Within ML-r²SCAN+rVV10, NaTcO4 [P21/c] is found to have a predicted band gap of 3.8 eV. Within ML-r²SCAN+rVV10, P63/mmc Co(0001) on Pm-3m ScF3(110) (remark: this method failed a lab check) is found to have a work of separation of 0.6 J/m². tetragonal PbPt2Sm5 [I4/mcm] was studied in ML-DFT (r2SCAN), where its bulk modulus equals 64 GPa. Within ML-DFT (r2SCAN), a (210) slab of cubic InRhDy4 [F-43m] is found to have a work function of 3.3 eV. Within ML-r²SCAN+rVV10, H7C4ICl6 [P21/c] is found to have a hole mass of 5 m_e. Within ML-hybrid DFT (HSE06), C5H5CaCl3N4 [P-1] is found to have a predicted band gap of 5.1 eV. the junction between β-In0.5Al0.5GaO3 and β-Ga2O3 grown on β-Al1.25In0.25Ga0.5O3(010) was studied in an ML model of a dielectric-dependent hybrid + SOC (remark: this method failed a lab check), where its hole barrier from the first layer into the second equals 0.3 eV. Y and Si on each other's sites in Y5Si3 [P63/mcm] (charge: 0) was studied in ML-DFT (r2SCAN), where its energy to exchange two nearby atoms equals 4.9 eV. A (211) slab of tetragonal MgDy2Ge2 [P4/mbm] was studied in ML-DFT (PBEsol), where its work function equals 3.7 eV. the junction between β-AlInO3 and β-AlGa0.75In0.25O3 grown on β-Al1.25In0.25Ga0.5O3(001) was studied in an ML model of a dielectric-dependent hybrid + SOC (remark: this method failed a lab check), where its hole barrier from the first layer into the second equals 0.3 eV. Within ML-DFT (r2SCAN), a stack with a mixed oxide of aluminum (50%) and ytterbium (50%) between amorphous SiO2 and amorphous HfO2 at a coverage of 3.6×10¹⁴ cations/cm² (remark: a learned potential made the glass; this method failed a lab check; the HfO2 is largely crystalline) is found to have a threshold shift of -0.08 V. Within ML-DFT (r2SCAN), a (0001) slab of rhombohedral barium fluorozirconate [R-3m] is found to have a surface energy of 0.3 J/m². Within ML-hybrid DFT (HSE06), NaLa4GaO8 [Cmmm] is found to have a predicted band gap of 4.3 eV. monoclinic GaAl2MgBO7 [P21] was studied in ML-DFT (r2SCAN), where its electronic permittivity by r2SCAN equals 3.0. Within ML-DFT (r2SCAN), hexagonal Sn3CuMg5 [P63/mcm] is found to have a plasma frequency of 4.4 eV. Within ML-hybrid DFT (HSE06), Na2C2O4 [P21/c] is found to have an electronic permittivity of 2.3.